Approximate values from a learned model for real and hypothetical materials (not calculations):

At the ML-r2SCAN+rVV10 level, bilayer CdSe (remark: this method failed a lab check) shows a work of separation of 0.290 J/m².

At the ML-DFT-r2SCAN level, orthorhombic ordered Mg3Al0.5Ga0.5Cu (space group No. 43) shows an estimated band gap of 0.00 eV.